# Values estimated by a neural network

When InₓAl₁₋ₓP (x = 0.125)/GaAs₁₋ₓPₓ (x = 0.1875) on AlAs₀.₆₈₇₅Sb₀.₃₁₂₅(110) is calculated with ML-HSE06 + spin-orbit coupling (remark: this method failed a lab check), the conduction-band edge of the second layer above that of the first layer is -0.18 eV. When Fm-3m SrSe(100) on Fdd2 Sr3As4(110) is calculated with ML-r²SCAN+rVV10 (remark: this method failed a lab check), the work of separation W_sep is 0.53 J/m^2.